Estimates for ideal, clean interfaces

{"compound": "Ta₅Si₃ (110)/TeO₂ (110)", "method": "ML-r2SCAN+rVV10", "remark": "this method failed a lab check: work of separation", "work of separation [J m⁻²]": 3.57}
{"compound": "ScS (100)/MgWO₄ (110)", "method": "ML-r2SCAN+rVV10", "remark": "this method failed a lab check: work of separation", "work of separation [J m⁻²]": 1.05}
{"compound": "Cmcm TiSi2(010) on I41/a CaWO4(001)", "method": "ML-r2SCAN+rVV10", "remark": "this method failed a lab check: work of separation", "work of separation [J m⁻²]": 1.72}
{"compound": "Pt (100)/VTc (100)", "method": "ML-r2SCAN+rVV10", "work of separation [J m⁻²]": 5.91}
{"compound": "Be (101̄0)/HoHg (110)", "method": "ML-r2SCAN+rVV10", "work of separation [J m⁻²]": 2.56}
{"compound": "Y (0001) deposited on GaPO₄ (011̄2)", "method": "ML-r2SCAN+rVV10", "remark": "this method failed a lab check: a work of adhesion's change between two substrates", "work of separation [J m⁻²]": 2.79}
{"compound": "CoGe₂ (201)/Rb₂Se (110)", "method": "ML-r2SCAN+rVV10", "remark": "this method failed a lab check: work of separation", "work of separation [J m⁻²]": 0.61}
{"compound": "IrSi (011)/Ti₃Al (101̄0)", "method": "ML-r2SCAN+rVV10", "work of separation [J m⁻²]": 4.07}